# Surrogate-model predictions for materials that may not exist

| Compound | Method | n-type Schottky barrier [eV] |
|---|---|---|
| GaPO₄(011̄2)–Sb(0001) interface | ML-r2SCAN+rVV10 with HSE06 band edges | 2.20 |